Y8TmMnGe2Rh (space group Pnma), neutral Mn vacancy, Mn-rich | ML-r²SCAN | defect formation enthalpy ΔH_f 0.98 eV
GeBaAs2 (space group C2) | ML-r²SCAN | ε(0) 19.1